At the ML-HSE level, ordered CoI0.5Br1.5 [#5] shows an estimated band gap Eg of 3.4 eV. At the ML-HSEsol level, Pt3PdK2S6 [#166] shows an estimated band gap Eg of 1.9 eV. At the ML-DD-r²SCANH with spin-orbit coupling level, BiCsPS7 [#1] shows an estimated band gap Eg of 3.0 eV. At the ML-HSE level, ordered Zr0.75Ti0.25S2 [#166] shows an estimated band gap Eg of 1.2 eV. According to ML-HSE, V3Al9Sc3LaBa3O30 [#8] has an estimated band gap Eg of 4.5 eV. According to ML-HSE, Al2BaSe4 [#70] has an estimated band gap Eg of 3.9 eV. At the ML-HSE level, C2H10ScBi [#15] shows an estimated band gap Eg of 3.4 eV. At the ML-HSEsol level, Nb2PN2 [#12] shows an estimated band gap Eg of 0.0 eV. According to ML-evGW0, CaAsP [#9] has an estimated band gap Eg of 1.2 eV. According to ML-HSE, SnCrFeNiO6 [#146] has an estimated band gap Eg of 3.3 eV. At the ML-HSE level, MnHfGaZn6O4N5 [#9] shows an estimated band gap Eg of 1.7 eV. According to ML-HSE, Sn4Bi6Te5 [#164] has an estimated band gap Eg of 0.0 eV. According to ML-HSE, Na2H3IO6 [#146] has an estimated band gap Eg of 4.5 eV. According to an ML model of an optimally tuned hybrid with spin-orbit coupling, BeInSiN3 [P21] has an estimated band gap Eg of 4.3 eV. According to ML-HSE, Cu12K3NaSe8 [#166] has an estimated band gap Eg of 2.0 eV. At the ML-HSE level, ScCdAsO4F2 [#7] shows an estimated band gap Eg of 5.1 eV. According to ML-HSE, Ag4Ca4Se3SCl4 [#1] has an estimated band gap Eg of 2.4 eV. At the ML-HSE level, SrBaP2O7 [#62] shows an estimated band gap Eg of 7.1 eV. At the ML-HSE level, Sn4Se4S [#87] shows an estimated band gap Eg of 0.0 eV. At the ML-HSE level, TlGa2Fe2Co3O12 [Cmce] shows an estimated band gap Eg of 2.7 eV. At the ML-HSE level, SnK2Te3O12 [#166] shows an estimated band gap Eg of 2.9 eV. According to ML-HSE, NaCs2As3O9 [#198] has an estimated band gap Eg of 5.3 eV. According to ML-HSE, Pt5H10N10F2 [#2] has an estimated band gap Eg of 2.2 eV. According to ML-HSE, Rb3NbTeS3 [Pmc21] has an estimated band gap Eg of 2.8 eV.